{"compound": "MoS₂ monolayer–amorphous In₀.₇Hf₀.₃O₁.₆₅ interface", "method": "ML-r²SCAN with hybrid band edges", "remark": "a learned potential made the glass; this method failed a lab check", "CBO (In₀.₇Hf₀.₃O₁.₆₅ − MoS₂) [eV]": 0.02}
{"compound": "amorphous Ti0.8Al0.2O1.9 on monolayer MoS2", "method": "ML-r²SCAN with hybrid band edges", "remark": "a learned potential made the glass; this method failed a lab check", "CBO (Ti₀.₈Al₀.₂O₁.₉ − MoS₂) [eV]": 0.61}
{"compound": "WSe₂ monolayer–amorphous La₀.₆Sc₀.₄O₁.₅ interface", "method": "ML-r²SCAN with hybrid band edges", "remark": "a learned potential made the glass; this method failed a lab check", "CBO (La₀.₆Sc₀.₄O₁.₅ − WSe₂) [eV]": 2.96}
{"compound": "WS₂ monolayer–amorphous Ta₂O₅ interface", "method": "ML-r²SCAN with hybrid band edges", "remark": "a learned potential made the glass; this method failed a lab check", "CBO (Ta₂O₅ − WS₂) [eV]": 0.65}
{"compound": "amorphous B0.5Ti0.5O1.07N0.46 on SiGe3", "method": "ML-r²SCAN with hybrid band edges", "remark": "a learned potential made the glass; this method failed a lab check", "CBO (B₀.₅Ti₀.₅O₁.₀₇N₀.₄₆ − SiGe₃) [eV]": 1.10}
{"compound": "GaAs–amorphous Hf₀.₄Zr₀.₆O₂ interface", "method": "ML-r²SCAN with hybrid band edges", "remark": "a learned potential made the glass; this method failed a lab check", "CBO (Zr₀.₆Hf₀.₄O₂ − GaAs) [eV]": 1.70}
{"compound": "amorphous ZrSiO4 on 4H-SiC", "method": "ML-r²SCAN with hybrid band edges", "remark": "a learned potential made the glass; this method failed a lab check", "CBO (ZrSiO₄ − 4H-SiC) [eV]": 1.38}
{"compound": "GaN–amorphous In₀.₆Y₀.₄O₁.₅ interface", "method": "ML-r²SCAN with hybrid band edges", "remark": "a learned potential made the glass; this method failed a lab check", "CBO (In₀.₆Y₀.₄O₁.₅ − GaN) [eV]": -0.84}
{"compound": "GaN–amorphous P₀.₇Si₀.₃O₂.₃₅ interface", "method": "ML-r²SCAN with hybrid band edges", "remark": "a learned potential made the glass; this method failed a lab check", "CBO (P₀.₇Si₀.₃O₂.₃₅ − GaN) [eV]": 4.69}
{"compound": "WSe₂ monolayer–amorphous Ba₀.₆Hf₀.₄O₀.₈₅N₀.₃₇ interface", "method": "ML-r²SCAN with hybrid band edges", "remark": "a learned potential made the glass; this method failed a lab check", "CBO (Ba₀.₆Hf₀.₄O₀.₈₅N₀.₃₇ − WSe₂) [eV]": 2.14}
{"compound": "4H-SiC–amorphous Hf₀.₇Er₀.₃O₁.₈₅ interface", "method": "ML-r²SCAN with hybrid band edges", "remark": "a learned potential made the glass; this method failed a lab check; 4f levels left out", "CBO (Hf₀.₇Er₀.₃O₁.₈₅ − 4H-SiC) [eV]": 0.68}
{"compound": "amorphous Be0.7Al0.3O1.15 on GaN", "method": "ML-r²SCAN with hybrid band edges", "remark": "a learned potential made the glass; this method failed a lab check", "CBO (Be₀.₇Al₀.₃O₁.₁₅ − GaN) [eV]": 2.93}
{"compound": "MoS₂ monolayer–amorphous Ta₂O₅ interface", "method": "ML-r²SCAN with hybrid band edges", "remark": "a learned potential made the glass; this method failed a lab check", "CBO (Ta₂O₅ − MoS₂) [eV]": 1.11}
{"compound": "amorphous Zr0.7Ti0.3O1.71N0.19 on monolayer MoTe2", "method": "ML-r²SCAN with hybrid band edges", "remark": "a learned potential made the glass; this method failed a lab check", "CBO (Zr₀.₇Ti₀.₃O₁.₇₁N₀.₁₉ − MoTe₂) [eV]": 0.71}
{"compound": "GaN–amorphous TbNO₄ interface", "method": "ML-r²SCAN with hybrid band edges", "remark": "a learned potential made the glass; this method failed a lab check; 4f levels left out", "CBO (TbNO₄ − GaN) [eV]": 1.83}
{"compound": "GaN–amorphous Be₀.₉Ti₀.₁O₁.₁ interface", "method": "ML-r²SCAN with hybrid band edges", "remark": "a learned potential made the glass; this method failed a lab check", "CBO (Be₀.₉Ti₀.₁O₁.₁ − GaN) [eV]": 2.03}
{"compound": "4H-SiC–amorphous Ga₀.₅Si₀.₅O₁.₅N₀.₁₇ interface", "method": "ML-r²SCAN with hybrid band edges", "remark": "a learned potential made the glass; this method failed a lab check", "CBO (Ga₀.₅Si₀.₅O₁.₅N₀.₁₇ − 4H-SiC) [eV]": 0.52}
{"compound": "SiGe–amorphous Ge₀.₉Ga₀.₁O₁.₉₅ interface", "method": "ML-r²SCAN with hybrid band edges", "remark": "a learned potential made the glass; this method failed a lab check", "CBO (Ge₀.₉Ga₀.₁O₁.₉₅ − SiGe) [eV]": 0.77}
{"compound": "amorphous Si0.8Ho0.2O1.9 on GaN", "method": "ML-r²SCAN with hybrid band edges", "remark": "a learned potential made the glass; this method failed a lab check; 4f levels left out", "CBO (Si₀.₈Ho₀.₂O₁.₉ − GaN) [eV]": 3.54}
{"compound": "WSe₂ monolayer–amorphous La₀.₆Al₀.₄O₁.₂₉N₀.₁₄ interface", "method": "ML-r²SCAN with hybrid band edges", "remark": "a learned potential made the glass; this method failed a lab check", "CBO (La₀.₆Al₀.₄O₁.₂₉N₀.₁₄ − WSe₂) [eV]": 2.61}
{"compound": "amorphous Be0.7Ta0.3O1.45 on 4H-SiC", "method": "ML-r²SCAN with hybrid band edges", "remark": "a learned potential made the glass; this method failed a lab check", "CBO (Be₀.₇Ta₀.₃O₁.₄₅ − 4H-SiC) [eV]": 0.79}
{"compound": "GaAs–amorphous Al₀.₈B₀.₂O₁.₅ interface", "method": "ML-r²SCAN with hybrid band edges", "remark": "a learned potential made the glass; this method failed a lab check", "CBO (Al₀.₈B₀.₂O₁.₅ − GaAs) [eV]": 2.63}
{"compound": "4H-SiC–amorphous Hf₀.₇B₀.₃O₁.₈₅ interface", "method": "ML-r²SCAN with hybrid band edges", "remark": "a learned potential made the glass; this method failed a lab check", "CBO (Hf₀.₇B₀.₃O₁.₈₅ − 4H-SiC) [eV]": 1.25}
{"compound": "InGaAs₂–amorphous Al₀.₉Sn₀.₁O₀.₉₄N₀.₄ interface", "method": "ML-r²SCAN with hybrid band edges", "remark": "a learned potential made the glass; this method failed a lab check", "CBO (Al₀.₉Sn₀.₁O₀.₉₄N₀.₄ − InGaAs₂) [eV]": 1.78}